## amorphous 47.2In2O3-37.4ZnO-15.4P2O5 (mol%)
ML-r2SCAN+rVV10 results
remark: a learned potential made the glass
formation energy: -2.0 eV/atom

## amorphous Hf38Al34Si28 oxynitride with 50% N
ML-r2SCAN+rVV10 results
remark: a learned potential made the glass
formation energy: -2.3 eV/atom

## amorphous Cr55Co33Si12
ML-DFT-r2SCAN results
remark: a learned potential made the glass
formation energy: 0.2 eV/atom

## amorphous Si64N36 at 2.156 g/cm³
ML-r2SCAN+rVV10 results
remark: a learned potential made the glass
formation energy: -0.4 eV/atom

## amorphous Sn45Al40Mo15 oxide
ML-r2SCAN+rVV10 results
remark: a learned potential made the glass
formation energy: -2.4 eV/atom

## Fe62B18Au20 glass
ML-DFT-r2SCAN results
remark: a learned potential made the glass
formation energy: 0.1 eV/atom

## amorphous Ge51Ti32Al17 oxide
ML-r2SCAN+rVV10 results
remark: a learned potential made the glass
formation energy: -2.4 eV/atom

## amorphous Mg16Se51Te33
ML-r2SCAN+rVV10 results
remark: a learned potential made the glass
formation energy: -0.2 eV/atom

## amorphous Si70Co30 oxynitride with 7% N
ML-r2SCAN+rVV10 results
remark: a learned potential made the glass
formation energy: -2.6 eV/atom

## amorphous Si78C12N5Na5 at 2.284 g/cm³
ML-r2SCAN+rVV10 results
remark: a learned potential made the glass
formation energy: 0.2 eV/atom

## amorphous Ge59La8S20Se13
ML-r2SCAN+rVV10 results
remark: a learned potential made the glass
formation energy: -0.3 eV/atom

## amorphous Si86Y14 oxynitride with 68% N
ML-r2SCAN+rVV10 results
remark: a learned potential made the glass
formation energy: -1.7 eV/atom